Estimated by a model fitted to DFT

At the estimated HSE06 level, the Cl_O-Mg_In complex in bixbyite In2O3 (remark: shallow levels aren't counted) shows a +1/0 charge-state transition energy above the VBM of 0.33 eV.
At the ML-HSE06 level, the Hf vacancy immediately neighbouring one Nb atom in place of a host Hf atom in ferroelectric orthorhombic HfO2 (remark: shallow levels aren't counted) shows a transition level above valence band (-4/-5) of 5.29 eV.
According to surrogate HSE06, substitutional yttrium on the zirconium sublattice next to a vacancy on the zirconium site in Hf0.5Zr0.5O2 in hafnia's polar orthorhombic form, with Hf and Zr in alternate (001) planes (remark: shallow levels aren't counted) has a -1/-2 level, VBM-referenced of 1.81 eV.
At the estimated HSE06 level, a nearest-neighbor pair of Fe replacing an Al atom and Br on the O site in α-Al2O3 (remark: shallow levels aren't counted) shows a ε(+1/0) referenced to the valence band edge of 3.64 eV.
At the ML-estimated HSE06 level, the F_O-N_i complex in alpha-quartz SiO2 (P3221) (remark: shallow levels aren't counted) shows a +3/+2 level, VBM-referenced of 0.09 eV.
According to ML-predicted HSE06, the V_Si-K_i complex in 3C-SiC (F-43m) (remark: shallow levels aren't counted) has a transition level for 0/-1 relative to the VBM of 1.82 eV.
According to estimated HSE06, a potassium atom at an interstitial site paired with an extra, interstitial lithium atom in SiGe, ordered as zinc blende (the real alloy is random) (remark: shallow levels aren't counted) has a +2/0 ionization level above the VBM of 0.94 eV.
According to ML-HSE06, a C_O substitution paired with Zr on the Mg site in B1 MgO (remark: shallow levels aren't counted) has a transition level above valence band (+6/+4) of 0.89 eV.